# A fitted model's guesses for materials that may not exist

ZrNb2AlC2 (zirconium niobium aluminum carbide) in P6_3/mmc was studied in ML-r²SCAN, where its plasma frequency ωp equals 3.64 eV. Within ML-r²SCAN, a-Al2O3 covered by crystalline Hg3Nb, with 2 O/nm² at the interface (remark: a learned potential made the glass; this method failed a lab check) is found to have an eWF of 4.57 eV. amorphous silicon tantalum oxynitride (Si0.54Ta0.46O1.282N0.632) was studied in ML-r²SCAN (remark: a learned potential made the glass), where its ΔE_form equals -2.20 eV per atom. amorphous C-Si-N (31 at.% Si and 11 at.% N, balance C, mass density 1.650 g cm⁻³) was studied in ML-r2SCAN+rVV10 (remark: a learned potential made the glass), where its per-atom formation energy equals 0.37 eV per atom. Within ML-r2SCAN+rVV10 with HSE06 band edges, Br_S in ordered Mg0.2Hg0.8S in I-4 (at the allowed chemical potentials that minimize its formation energy) (remark: further charges may be stable) is found to have a defect formation energy at mid-gap of -0.23 eV. B2MnO9PtSr3 in P1 was studied in ML-r2SCAN+U, where its me* equals 2.8 m_0. Within ML-r2SCAN+rVV10, I3PZn3 in Pm is found to have a me* of 0.230 m_0. The (100) surface plane of SrCaF (strontium calcium fluoride) in P4/nmm was studied in ML-RPBE, where its E_ads(N) from RPBE equals -1.33 eV. Within ML-r2SCAN+rVV10, amorphous B0.49Hf0.28Zr0.16Ti0.07O1.75 (remark: a learned potential made the glass) is found to have a per-atom formation energy of -3.14 eV per atom. BNa2O12P3Sn in Cc was studied in ML-PBE0 (remark: without LO-TO splitting), where its ω_max(Γ) equals 1330 1/cm. Within ML-r2SCAN with HSE06 band edges, MnSi on ZnO(0001) (remark: this method failed a lab check) is found to have an n-SBH of -0.52 eV. Within ML-HSE, the (111) surface plane of PbZr31O64 (lead zirconium oxide) in P-42m (from the bulk band edges) is found to have a valence band maximum below the vacuum level of 7.71 eV.